Learned estimates of DFT results for possibly hypothetical materials.

crystalline Hf3Pd on amorphous ZrO2 was studied in ML-DFT-r2SCAN (remark: a learned potential made the glass), where its rigid work of separation equals 4.5 J/m^2.
a GaZr gate electrode on HfSiO4 was studied in ML-DFT-r2SCAN (remark: a learned potential made the glass), where its rigid work of separation equals 1.5 J/m^2.